Neural-network predictions for materials that may not exist.

[ML-DFT (r2SCAN)] Sb3Ta/amorphous HfSiO4 interface (remark: a learned potential made the glass; this method failed a lab check): effective work function (EWF) = 4.76 eV
[ML-DFT (r2SCAN)] CuMn on amorphous HfSiO4 (remark: a learned potential made the glass; this method failed a lab check): effective work function (EWF) = 4.24 eV
[ML-DFT (r2SCAN)] MgRu/amorphous HfO2 interface (remark: a learned potential made the glass; this method failed a lab check): effective work function (EWF) = 3.37 eV
[ML-DFT (r2SCAN)] Sn3Re on amorphous HfSiO4 (remark: a learned potential made the glass; this method failed a lab check): effective work function (EWF) = 4.45 eV
[ML-DFT (r2SCAN)] SrTa/amorphous HfO2 interface (remark: a learned potential made the glass; this method failed a lab check): effective work function (EWF) = 3.24 eV
[ML-DFT (r2SCAN)] LuTi/amorphous HfO2 interface, with 4.5 O/nm² at the interface (remark: a learned potential made the glass; this method failed a lab check): effective work function (EWF) = 3.35 eV
[ML-DFT (r2SCAN)] Y3Os/amorphous ZrO2 interface (remark: a learned potential made the glass; this method failed a lab check): effective work function (EWF) = 3.56 eV
[ML-DFT (r2SCAN)] W3Ti/amorphous ZrO2 interface, with 2 O/nm² at the interface (remark: a learned potential made the glass; this method failed a lab check): effective work function (EWF) = 3.94 eV
[ML-DFT (r2SCAN)] CrHf/amorphous HfSiO4 interface, with 4.5 O/nm² at the interface (remark: a learned potential made the glass; this method failed a lab check): effective work function (EWF) = 3.97 eV
[ML-DFT (r2SCAN)] crystalline MoTiN2 on amorphous Al2O3 with 2 O/nm² between them (remark: a learned potential made the glass; this method failed a lab check): effective work function (EWF) = 4.63 eV
[ML-DFT (r2SCAN)] ReCa on amorphous ZrO2 (remark: a learned potential made the glass; this method failed a lab check): effective work function (EWF) = 3.54 eV
[ML-DFT (r2SCAN)] OsNi/amorphous HfO2 interface (remark: a learned potential made the glass; this method failed a lab check): effective work function (EWF) = 4.38 eV
[ML-DFT (r2SCAN)] Cd3Co on amorphous ZrO2 (remark: a learned potential made the glass; this method failed a lab check): effective work function (EWF) = 3.89 eV
[ML-DFT (r2SCAN)] Cu3Ca/amorphous Al2O3 interface (remark: a learned potential made the glass; this method failed a lab check): effective work function (EWF) = 3.40 eV
[ML-DFT (r2SCAN)] largely disordered SrW on amorphous HfO2 with 7 O/nm² between them (remark: a learned potential made the glass; this method failed a lab check): effective work function (EWF) = 3.28 eV
[ML-DFT (r2SCAN)] Zn3Os/amorphous ZrO2 interface (remark: a learned potential made the glass; this method failed a lab check): effective work function (EWF) = 3.84 eV